Values estimated by a neural network for known or invented materials:

[ML-r2SCAN+rVV10 with HSE06 band edges] rutile-structured silica (100) covered by platinum (111): Schottky barrier to the conduction band = 3.26 eV
[ML-r2SCAN+rVV10 with HSE06 band edges] tantalum pentoxide (110) covered by niobium (110): Schottky barrier to the conduction band = 0.73 eV
[ML-r2SCAN+rVV10 with HSE06 band edges] Os(0001) on La2O3(0001) (A-type sesquioxide structure): Schottky barrier to the conduction band = 2.53 eV
[ML-r2SCAN+rVV10 with HSE06 band edges] copper aluminum oxide (01−12) covered by bismuth (0001): Schottky barrier to the conduction band = 1.66 eV
[ML-r2SCAN+rVV10 with HSE06 band edges] Hf-terminated strontium hafnate (010) covered by potassium (110): Schottky barrier to the conduction band = 0.78 eV
[ML-r2SCAN+rVV10 with HSE06 band edges] scandium disilicate (110) covered by iron (110): Schottky barrier to the conduction band = 1.82 eV
[ML-r2SCAN+rVV10 with HSE06 band edges] Cu(001) on Sn-ended SrSnO3(010) (orthorhombic perovskite structure): Schottky barrier to the conduction band = 0.92 eV
[ML-r2SCAN+rVV10 with HSE06 band edges] NiAl(110) on CaWO4(001) (scheelite structure): Schottky barrier to the conduction band = 1.07 eV
[ML-r2SCAN+rVV10 with HSE06 band edges] Os(0001) on SiC(110) (zinc blende structure): Schottky barrier to the conduction band = 0.76 eV
[ML-r2SCAN+rVV10 with HSE06 band edges] barium tungstate (001) covered by niobium (110): Schottky barrier to the conduction band = 1.48 eV
[ML-r2SCAN+rVV10 with HSE06 band edges] yttrium fluoride (001) covered by zinc (0001): Schottky barrier to the conduction band = 4.16 eV
[ML-r2SCAN+rVV10 with HSE06 band edges] yttrium oxide (110) covered by cobalt (0001): Schottky barrier to the conduction band = 2.29 eV
[ML-r2SCAN+rVV10 with HSE06 band edges] Li-terminated lithium aluminate (101) covered by lanthanum (111): Schottky barrier to the conduction band = 1.27 eV
[ML-r2SCAN+rVV10 with HSE06 band edges] magnesium silicon nitride (100) covered by indium (101): Schottky barrier to the conduction band = 3.07 eV
[ML-r2SCAN+rVV10 with HSE06 band edges] beryllium oxide (11−20) covered by iron (110): Schottky barrier to the conduction band = 4.96 eV
[ML-r2SCAN+rVV10 with HSE06 band edges] tetragonal zirconia-structured hafnium oxide (001) covered by cobalt (0001): Schottky barrier to the conduction band = 1.94 eV
[ML-r2SCAN+rVV10 with HSE06 band edges] SrO-terminated strontium titanate (001) covered by potassium (110): Schottky barrier to the conduction band = 0.28 eV
[ML-r2SCAN+rVV10 with HSE06 band edges] niobium pentoxide (100) covered by iridium (111): Schottky barrier to the conduction band = 0.80 eV
[ML-r2SCAN+rVV10 with HSE06 band edges] corundum-structured indium oxide (0001) covered by molybdenum (110): Schottky barrier to the conduction band = -0.71 eV
[ML-r2SCAN+rVV10 with HSE06 band edges] zirconium silicate (101) covered by titanium nitride (001): Schottky barrier to the conduction band = 2.11 eV
[ML-r2SCAN+rVV10 with HSE06 band edges] β-gallia-structured gallium oxide (100) covered by copper (111): Schottky barrier to the conduction band = 0.60 eV
[ML-r2SCAN+rVV10 with HSE06 band edges] gallium phosphate (01−12) covered by aluminum (001): Schottky barrier to the conduction band = 1.94 eV
[ML-r2SCAN+rVV10 with HSE06 band edges] Na(110) on TiO2(101) (rutile structure): Schottky barrier to the conduction band = 0.20 eV